compound  space group  functional  K_0 [GPa]
trigonal Ba15Cr10Te18S12  P31m  ML-r2SCAN+rVV10  39.0
tetragonal Nb2MoSb2AsTe4  I-42m  ML-r2SCAN+rVV10  108
Rh4AlGe3  Pm  ML-DFT-r2SCAN  171
hexagonal Nb32CoNi7SbAs7  P-6c2  ML-DFT-r2SCAN  193
Y2MgScRe4O2  Pm  ML-r2SCAN+rVV10  172
orthorhombic Na2ErWO4(PO4)  Ibca  ML-DFT-r2SCAN  68
rhombohedral Ca4Zr3N7  R3  ML-DFT-r2SCAN  147
tetragonal Ag2SiGeTe4  I-4  ML-DFT-r2SCAN  40.4
W2C  Pnnm  ML-DFT-r2SCAN  349
NaMgZnInTe4  Amm2  ML-DFT-r2SCAN  29.9
trigonal Si4H9C8N3O2  P3  ML-r2SCAN+rVV10  27.5
trigonal W2Mo6Zr  P-3m1  ML-DFT-r2SCAN  253
rhombohedral Mg3ScAs5  R-3m  ML-DFT-r2SCAN  62
cubic ScMgCuBi  F-43m  ML-DFT-r2SCAN  69
tetragonal Zn4Pt4N  I4/mmm  ML-DFT-r2SCAN  189
cubic Pa2Os6B  Fm-3m  ML-r2SCAN+rVV10  299
hexagonal Ca4Ru3VO14  P-62m  ML-r2SCAN+U+rVV10  162
Sr3N2Al4  C2/m  ML-DFT-r2SCAN  57
hexagonal ZnBe3Se4  P6_3mc  ML-r2SCAN+rVV10  78
monoclinic IrO2H  Pm  ML-DFT-r2SCAN  180
hexagonal Ta7P2C6  P6_3/mmc  ML-DFT-r2SCAN  286
monoclinic Ba4RhPd  C2/c  ML-r2SCAN+rVV10  16.9
HfIn3Ga2Sb6O3  Cmcm  ML-DFT-r2SCAN  47.1
rhombohedral AgIn2SbO6  R3  ML-DFT-r2SCAN  143